Values estimated by a neural network for known or invented materials (not calculations).

1. RuAl(110) coating on Sc2Si2O7(111): ML-r2SCAN+rVV10 (remark: this method failed a lab check) work of separation 1.10 J/m²
2. La(111) coating on MgWO4(010): ML-r2SCAN+rVV10 (remark: this method failed a lab check) work of separation 1.54 J/m²
3. K(110) on Al2O3(11−20) (corundum structure): ML-r2SCAN+rVV10 (remark: this method failed a lab check) work of separation 0.59 J/m²
4. Cd(0001) coating on SnO2-ended BaSnO3(001): ML-r2SCAN+rVV10 (remark: this method failed a lab check) work of separation 1.01 J/m²
5. Rh(001) coating on Zr-ended ZrB2(0001): ML-r2SCAN+rVV10 (remark: this method failed a lab check) work of separation 6.07 J/m²
6. Cr(110) coating on Pb-ended PbTiO3(100): ML-r2SCAN+rVV10 (remark: this method failed a lab check) work of separation 1.25 J/m²
7. Cu(111) coating on corundum-structured Ga2O3(01−12): ML-r2SCAN+rVV10 (remark: this method failed a lab check) work of separation 1.42 J/m²
8. Bi(0001) coating on polar orthorhombic hafnia-structured ZrO2(210): ML-r2SCAN+rVV10 (remark: this method failed a lab check) work of separation 0.48 J/m²
9. V(110) coating on N-ended Ta2N(11−21): ML-r2SCAN+rVV10 (remark: this method failed a lab check) work of separation 4.61 J/m²
10. Al3Sc(111) on LiTaO3(10−10) (lithium niobate structure): ML-r2SCAN+rVV10 (remark: this method failed a lab check) work of separation 1.21 J/m²
11. Fe(110) on Li3PO4(010) (lithiophosphate structure): ML-r2SCAN+rVV10 (remark: this method failed a lab check) work of separation 0.74 J/m²
12. Co(0001) coating on NiSi(111): ML-r2SCAN+rVV10 (remark: this method failed a lab check) work of separation 3.75 J/m²
13. Ag(111) on Sc2O3(110) (bixbyite structure): ML-r2SCAN+rVV10 (remark: this method failed a lab check) work of separation 0.82 J/m²
14. Rh(001) on Li2O(111) (antifluorite structure): ML-r2SCAN+rVV10 (remark: this method failed a lab check) work of separation 1.04 J/m²
15. Ru(0001) coating on BP(110): ML-r2SCAN+rVV10 (remark: this method failed a lab check) work of separation 3.48 J/m²
16. Os(0001) on CoSi(110) (FeSi structure): ML-r2SCAN+rVV10 (remark: this method failed a lab check) work of separation 4.22 J/m²
17. Cd(0001) coating on HfC(001): ML-r2SCAN+rVV10 (remark: this method failed a lab check) work of separation 1.33 J/m²
18. Tl(0001) coating on V2C(110): ML-r2SCAN+rVV10 (remark: this method failed a lab check) work of separation 2.06 J/m²
19. Cr(110) coating on LiAlO2(100): ML-r2SCAN+rVV10 (remark: this method failed a lab check) work of separation 0.86 J/m²
20. CuPd(110) coating on Ti2N(111): ML-r2SCAN+rVV10 (remark: this method failed a lab check) work of separation 3.32 J/m²
21. Na(110) coating on B-ended Mo2B(001): ML-r2SCAN+rVV10 (remark: this method failed a lab check) work of separation 1.48 J/m²
22. Pt3Sn(111) coating on LaPO4(001): ML-r2SCAN+rVV10 (remark: this method failed a lab check) work of separation 0.74 J/m²
23. Cr(110) coating on BaO-ended BaTiO3(001): ML-r2SCAN+rVV10 (remark: this method failed a lab check) work of separation 0.84 J/m²
24. Na(110) coating on AlPO4(10−12): ML-r2SCAN+rVV10 (remark: this method failed a lab check) work of separation 0.53 J/m²